ML estimates for real and hypothetical materials (not first-principles results):

We ran ML-r²SCAN on ZrMoBC (Cmcm, orthorhombic) and found that its N(EF) is 0.322 per eV per atom.
We ran ML-r²SCAN on Th4MoN4 (I4/m, tetragonal) and found that its N(EF) is 0.318 per eV per atom.
We ran ML-PBEsol on Sc4Ni6AlGe (P-3m1) and found that its N(EF) is 0.68 per eV per atom.
When Hf2Co5B4 (Fmmm) is calculated with ML-r²SCAN, the N(EF) is 0.416 per eV per atom.
When PbPa3Se8 (R-3m, rhombohedral) is calculated with ML-r²SCAN+rVV10, the N(EF) is 0.492 per eV per atom.
When BaCrGa3FeSn (C2/m, monoclinic) is calculated with ML-r²SCAN, the N(EF) is 0.309 per eV per atom.
When MgGaBi5 (P4/mmm, tetragonal) is calculated with ML-r²SCAN, the N(EF) is 0.488 per eV per atom.
When BaY2Ge3 (P4/mmm, tetragonal) is calculated with ML-r²SCAN, the N(EF) is 0.467 per eV per atom.
We ran ML-r²SCAN on CaMg6Al4 (P-6m2) and found that its N(EF) is 0.350 per eV per atom.
We ran ML-r²SCAN on Sc2PtGa8 (P4/mmm, tetragonal) and found that its N(EF) is 0.327 per eV per atom.
We ran ML-LDA on Sc2InN2 (P6_3/mmc, hexagonal) and found that its N(EF) is 0.243 per eV per atom.
When MgZr12Cu3Mo3Pt12 (P2, monoclinic) is calculated with ML-r²SCAN, the N(EF) is 0.490 per eV per atom.